Estimated by a model fitted to DFT

ML-predicted r²SCAN+rVV10 gives Pm-3m ScPt(110) on F-43m BeS(110) (remark: this method failed a lab check: work of separation) a work of separation of 1.45 J/m2.

ML-predicted r²SCAN+rVV10 predicts that AuSn4(010) (Ccce) with a Ni3Sn4(001) (C2/m) overlayer has a work of separation of 1.21 J/m2.

ML-predicted r²SCAN+rVV10 predicts that P6/mmm BaAg5(10-10) on R-3m RbHoS2(10-14) (remark: this method failed a lab check: work of separation) has a work of separation of 0.91 J/m2.

ML-predicted r²SCAN+rVV10 predicts that Fm-3m ThP(100) on P-3m1 MgI2(0001) (remark: this method failed a lab check: work of separation) has a work of separation of 0.28 J/m2.

ML-predicted r²SCAN+rVV10 gives P63/mcm Zr5Al3C(10-10) on I4/mmm Pa(110) a work of separation of 3.01 J/m2.

ML-predicted r²SCAN+rVV10 predicts that Mo3Ga(100) (Pm-3n) with a Zr(10-10) (P63/mmc) overlayer has a work of separation of 4.88 J/m2.

ML-predicted r²SCAN+rVV10 predicts that CuPN2(110) (I-42d) with a ZrSi(001) (Cmcm) overlayer (remark: this method failed a lab check: work of separation) has a work of separation of 2.47 J/m2.

ML-predicted r²SCAN+rVV10 gives Im-3m Fe(110) on P6322 Ni3N(10-11) a work of separation of 4.15 J/m2.

ML-predicted r²SCAN+rVV10 predicts that GdGaO3(001) (Pnma) with a Hf3Ge(110) (P42/n) overlayer (remark: this method failed a lab check: work of separation) has a work of separation of 3.24 J/m2.

ML-predicted r²SCAN+rVV10 gives BN(0001) (P63/mmc) with an YSi(010) (Cmcm) overlayer (remark: this method failed a lab check: work of separation) a work of separation of 0.37 J/m2.

ML-predicted r²SCAN+rVV10 predicts that CdS(11-20) (P63mc) with a CdUO4(010) (Cmmm) overlayer has a work of separation of 0.48 J/m2.

ML-predicted r²SCAN+rVV10 predicts that La(111) in contact with anti-anatase-type Mo2N(101) (remark: this method has passed no lab check, and failed one on pairs that react) has a work of separation of 3.45 J/m2.

ML-predicted r²SCAN+rVV10 predicts that Co2MnSn(111) (Fm-3m) with a Pd2Si(10-10) (P-62m) overlayer has a work of separation of 3.99 J/m2.

ML-predicted r²SCAN+rVV10 predicts that TaNi2(001) (I4/mmm) with a FeAl3Si2(001) (Pbcn) overlayer has a work of separation of 4.48 J/m2.

ML-predicted r²SCAN+rVV10 gives Ca(111) in contact with Mo-terminated CuAl2-type Mo2B(001) (remark: this method has passed no lab check, and failed one on pairs that react) a work of separation of 2.26 J/m2.

ML-predicted r²SCAN+rVV10 gives Cu2CdGeSe4(001) (I-42m) with a Ga2AsP(100) (P-4m2) [zincblende (110)] overlayer a work of separation of 0.55 J/m2.